Neural-network predictions for known or invented materials (not first-principles results):

ML-r2SCAN+rVV10 run on GaLiMg2Se4 (Pc, monoclinic) finished: estimated E_g = 2.95 eV
ML-r2SCAN meta-GGA run on IrMg6Rh5 (Immm, orthorhombic), (121) surface plane finished: work function φ = 4.18 eV
ML-r2SCAN meta-GGA run on melt-quenched amorphous Si21.1Sc11.3La6.6O44.5N16.5 (remark: a learned potential made the glass) finished: formation energy per atom = -2.75 eV atom⁻¹
ML-HSE06 hybrid DFT run on amorphous Al67Y21Se11Sr1 oxide (remark: a learned potential made the glass) finished: estimated energy gap including band tails = 5.03 eV
ML-r2SCAN+rVV10 run on Pd13Te3 (100) [Fd-3m]/C (100) [Fd-3m] stack (remark: this method failed a lab check) finished: ideal work of separation (W_sep) = 3.65 J/m^2
ML-HSE06 + spin-orbit coupling run on InxAl1−xAs (x = 0.875)/Al0.125Ga0.875As0.1875Sb0.8125, (110) orientation, at the in-plane lattice constant of GaAs (remark: this method failed a lab check) finished: CBM of the second layer relative to the first layer = 0.49 eV
ML-r2SCAN meta-GGA run on NbNi/ZrO2 stack (remark: a learned potential made the glass) finished: unrelaxed interfacial separation energy per unit area = 3.05 J/m^2
ML-r2SCAN+rVV10 run on CaSe2Zn (Pnma, orthorhombic) finished: B_0 = 48.5 GPa